1. amorphous Ga30B26Si24Ba20 oxide: ML-r2SCAN (remark: a learned potential made the glass) static dielectric constant 8.0
2. amorphous Zn75Ge16As9 oxide: ML-r2SCAN (remark: a learned potential made the glass) static dielectric constant 11.6
3. amorphous Si89Al5P6 oxide: ML-r2SCAN (remark: a learned potential made the glass) static dielectric constant 3.89
4. amorphous Ta47Si41Ti12 oxide: ML-r2SCAN (remark: a learned potential made the glass) static dielectric constant 10.5